Estimated by a model fitted to DFT

ML-predicted HSE06 run on α-Al2O3, Ca on Al's site next to interstitial O (remark: shallow levels aren't counted) finished: ε(+2/+1) above the valence band maximum = 0.36 eV
ML-predicted HSE06 run on monoclinic HfO2, Ca occupying one Hf site and As at a site normally held by Hf side by side finished: pair binding energy (As_Hf(+1) + Ca_Hf(-2) → As_Hf–Ca_Hf(-1)) = 0.89 eV